{"compound": "Ca1 Cs1 P1", "space_group": "P4/nmm", "method": "ML-r2SCAN+rVV10", "κ_L (avg., isotopically pure, 300 K, r2SCAN-BTE) [W/m-K]": 1.98}
{"compound": "Ba2LaSc2AlO8", "space_group": "Pmc21", "system": "at 300 K", "method": "ML-r2SCAN meta-GGA", "κ_L (isotopically pure) [W/m-K]": 2.71}